Approximate values from a learned model for possibly hypothetical materials (not calculations):

MnNiAs2Pt2O12 [P2_1, monoclinic] by ML-DFT-r2SCAN => specific heat at constant volume at 298 K 0.38 J/(g K)
K3BP2 [C2/c, monoclinic] by ML-r²SCAN+rVV10 => specific heat at constant volume at 298 K 0.69 J/(g K)
AgSbP2Se6 [P-31c, trigonal] by ML-r²SCAN+rVV10 => specific heat at constant volume at 298 K 0.30 J/(g K)
AlRbO2 [I4_1/amd, tetragonal] by ML-r²SCAN+U => specific heat at constant volume at 298 K 0.52 J/(g K)
In2TiF6 [C2/m] by ML-r²SCAN+U+rVV10 => specific heat at constant volume at 298 K 0.49 J/(g K)
CuSnN2Cs12O6 [P-1, triclinic] by ML-r²SCAN+rVV10 => specific heat at constant volume at 298 K 0.26 J/(g K)
AgKS [Pnma, orthorhombic] by ML-DFT-r2SCAN => specific heat at constant volume at 298 K 0.40 J/(g K)
Y6Ni6P17 [I-43m] by ML-DFT-r2SCAN => specific heat at constant volume at 298 K 0.44 J/(g K)
InLiFr2P2 [Ibam, orthorhombic] by ML-DFT-r2SCAN => specific heat at constant volume at 298 K 0.23 J/(g K)
SmLiP4O12 [C2/c, monoclinic] by ML-DFT-r2SCAN => specific heat at constant volume at 298 K 0.59 J/(g K)
BiCs3O3 [I-43m, cubic] by ML-DFT-r2SCAN => specific heat at constant volume at 298 K 0.24 J/(g K)
NiLaO3 [Pnma, orthorhombic] by ML-r²SCAN+U => specific heat at constant volume at 298 K 0.42 J/(g K)